Note: every value here is a machine-learned estimate of the named method's result; none was calculated or measured. Some random noise has been added.

Within surrogate DFT-HSE06, the binding energy (positive if bound) for neutral pair from neutral constituents for Ca on Hf's site next to S on O's site in monoclinic HfO2 (P21/c) comes to about 0.5 eV.
Our surrogate DFT-HSE06 estimate of the binding energy Eb (neutral pair from neutral constituents, positive = bound) for the chlorine-zinc pair (Cl_i–Zn_i) in anatase titanium dioxide (I4_1/amd) is 3.1 eV.
Next is the zirconium-vacancy pair (Zr_Sc–V_Sc) in cubic Sc2O3 (Ia-3, No. 206), where surrogate DFT-HSE06 puts the binding energy of the complex (> 0 is attractive) for neutral defects at 4.1 eV.
For the binding energy of the complex for neutral defects (positive means attraction) for the Ag_i-Au_Sn complex in rutile stannic oxide, the surrogate DFT-HSE06 value is 1.59 eV.
Turning to a substitutional rhenium impurity at the magnesium site neighboring a substitutional carbon impurity at the magnesium site in B1 MgO, the surrogate DFT-HSE06 binding energy (neutral defects, energy cost of separating the pair) amounts to about 3.4 eV.
When the Ti_N–Mg_N complex in sinoite (Si₂N₂O) is treated with surrogate DFT-HSE06, the Eb for neutral pair from neutral constituents (positive if bound) is about 0.83 eV.
If surrogate DFT-HSE06 is used for Co$_{i}$–Cl$_{i}$ in beta-gallium sesquioxide, the resulting binding energy E$_b$ for neutral pair from neutral constituents (positive if bound) is 3.1 eV.
When Mo on the Y site adjacent to an interstitial Mn atom in cubic yttrium oxide is treated with surrogate DFT-HSE06, the pairing energy (neutral defects, positive = bound) is about 2.9 eV.
The surrogate DFT-HSE06 value of the binding energy of the complex for neutral defects (energy released on pairing) for a nearest-neighbor Cu_{Al}–Te_{O} pair in alpha-Al₂O₃ (R-3c, no. 167) is 3.1 eV.
The surrogate DFT-HSE06 binding energy of the complex (energy released on pairing) for neutral defects for the W_Ga–N_O center in monoclinic IGZO (InGaZnO4) (P2/m, monoclinic, an ordered alloy) is 2.14 eV.
What does surrogate DFT-HSE06 give for the association energy for neutral pair from neutral constituents (positive = bound) of an iron atom occupying an indium lattice site complexed with an interstitial molybdenum atom in zinc-blende InP (F-43m)? 2.1 eV.
Note on an interstitial nickel atom next to the oxygen self-interstitial in cubic In2O3: binding energy E_b (neutral defects, energy cost of separating the pair) with surrogate DFT-HSE06 is about 2.1 eV.
The table lists the surrogate DFT-HSE06 pairing energy (neutral pair from neutral constituents, positive means attraction) for Pt on Si's site next to interstitial Ru in ZrSiO4 (I41/amd) as 5.4 eV.
Applied to a pair made of an interstitial zinc atom and an interstitial lithium atom (Zn_{i}–Li_{i}) in hexagonal La2O3 (P-3m1), surrogate DFT-HSE06 gives the association energy (neutral pair from neutral constituents, energy cost of separating the pair) as 0.87 eV.
Estimated binding energy E$_b$ (neutral defects, energy cost of separating the pair) for Te on N's site next to interstitial Mn in beta-Si3N4 (P63/m) (surrogate DFT-HSE06): about -0.3 eV.
Within the surrogate DFT-HSE06 approximation, the association energy for neutral pair from neutral constituents (positive if bound) for the Ag_Ga–Pt_In center in CuAu-I ordered InGaAs2 (an ordered alloy) takes the value -0.15 eV.
For the binding energy (isolated defects minus complex) for neutral pair from neutral constituents for Mn on In's site next to N on As's site in CuAu-I ordered InGaAs2 (P-4m2, an ordered alloy), the surrogate DFT-HSE06 value is about -0.17 eV.
Checked the surrogate DFT-HSE06 binding energy (neutral pair from neutral constituents, positive means attraction) for interstitial Au next to interstitial Zr in cubic Y2O3 (Ia-3) and got 3.1 eV.
